Values estimated by a neural network (not calculations)

| Compound | Symmetry | System | Functional | Energy cost of swapping two nearby atoms [eV] |
|---|---|---|---|---|
| Co2CaGe | Fm-3m | Co and Ca on each other's sites, charge: 0 | ML-r2SCAN | 1.89 |
| CeCu2Sn2 | P4/nmm | Cu and Sn on each other's sites, charge: 0 | ML-r2SCAN | 1.17 |
| rhombohedral Hf3Co8Cu | No. 160 | Cu_Hf–Hf_Cu double antisite, charge: 0 | ML-r2SCAN | -0.14 |
| FeNbO4 | P-1 | Fe and Nb on each other's sites, charge: 0 | ML-r2SCAN | 1.10 |
| cubic Pt20AlB14 | No. 225 | B_Pt–Pt_B double antisite, charge: 0 | ML-r2SCAN | 2.37 |
| monoclinic Ag2SiSe3 | No. 14 | Si_Ag–Ag_Si double antisite, charge: 0 | ML-r2SCAN | 2.34 |
| orthorhombic Rb5Ag42 | No. 65 | Ag_Rb–Rb_Ag double antisite, charge: 0 | ML-r2SCAN | 1.63 |
| hexagonal BGaO3 | No. 194 | Ga_B–B_Ga double antisite, charge: 0 | ML-r2SCAN | 3.27 |
| cubic Ti3Sb | No. 223 | Ti_Sb–Sb_Ti double antisite, charge: 0 | ML-r2SCAN | 1.93 |
| Ba3Zn10In | Immm | In and Zn on each other's sites, charge: 0 | ML-r2SCAN | -0.11 |
| Ca2Ir5GeB2 | P4/mbm | Ge and Ca on each other's sites, charge: 0 | ML-r2SCAN | 2.61 |
| La4Si2Ni3SnGe2 | Pmm2 | La and Ni on each other's sites, charge: 0 | ML-r2SCAN | 3.54 |
| orthorhombic Te2AsN3 | No. 36 | As_Te–Te_As double antisite, charge: 0 | ML-r2SCAN | 0.89 |
| monoclinic La6TaNbO14 | No. 7 | La_Nb–Nb_La double antisite, charge: 0 | ML-r2SCAN | 1.67 |
| Li2Fe3N3 | Cm | Fe and Li on each other's sites, charge: 0 | ML-r2SCAN | 0.81 |
| NaCuSi3S7 | P31 | Si and Cu on each other's sites, charge: 0 | ML-r2SCAN | 2.32 |
| BaGa4Ge3 | P4/mmm | Ba and Ge on each other's sites, charge: 0 | ML-r2SCAN | 3.46 |
| monoclinic Y2HfN3 | No. 12 | Hf_Y–Y_Hf double antisite, charge: 0 | ML-r2SCAN | -0.07 |
| hexagonal SrAg5 | No. 191 | Ag_Sr–Sr_Ag double antisite, charge: 0 | ML-r2SCAN | 2.19 |
| LaAg2 | I4/mmm | Ag and La on each other's sites, charge: 0 | ML-r2SCAN | 2.26 |
| triclinic Eu35Y14Tl2SeO18 | No. 2 | Y_Eu–Eu_Y double antisite, charge: 0 | ML-r2SCAN+rVV10 | 0.17 |
| orthorhombic GdZr4Si2 | No. 58 | Zr_Si–Si_Zr double antisite, charge: 0 | ML-r2SCAN | 2.76 |
| tetragonal Sc2Ni3P4 | No. 115 | Ni_Sc–Sc_Ni double antisite, charge: 0 | ML-r2SCAN | 3.07 |
| MnSnSi2O6 | C2/c | Si and Sn on each other's sites, charge: 0 | ML-r2SCAN+U | 3.74 |